Estimates, from a fitted model

For each compound: ML-estimated Poisson's ratio; ML-estimated coefficient of thermal conductivity [W/(m K)]; ML-estimated hardness [GPa]
Mg2LiCoN2 = 0.25, 4.88, 7.1
Pr2BaAl2O7 [I4/mmm, No. 139] = 0.24, 3.44, 11
TeAsP = 0.23, 2.79, 2.1
Ti4ZrGe4N = 0.23, 12.2, 8
Mg8Ti2C9N = 0.24, 7.2, 7.9
V3As0.98P0.02 = 0.27, 10.9, 9
Tm10Ga18Sb6P3 = 0.26, 15.2, 3.7
Co5C2 = 0.35, 10.8, 10
Sr2NiO3 = 0.25, 3.50, 6.6
ZnFe3B2 = 0.26, 15.0, 11
Mg3ScBr9 = 0.27, 1.19, 1.0
NaLu = 0.28, 41.6, 0.54
Er0.8Y0.2 = 0.24, 9.3, 0.55
Ta0.149Nb4.819B2.872N0.16 = 0.21, 49.5, 22
Sr2MnP6O19 = 0.25, 2.57, 6.5
Co0.2Ru0.8 = 0.26, 51, 4.1
Si7Sr5 = 0.23, 5.3, 4.2
MnInAu2 = 0.40, 34.5, 1.5
Zr2.12Ni2Ge0.88 = 0.30, 13.0, 12
LaFe2 = 0.33, 8.1, 3.3
Hf3GeC2 = 0.22, 28.4, 4.7
Ir3C2 [Pnma, No. 62] = 0.34, 21.1, 12
Ce0.1Nd0.9 = 0.28, 8.4, 0.52
Be5Ge0.1Pt0.9 = 0.21, 16.3, 13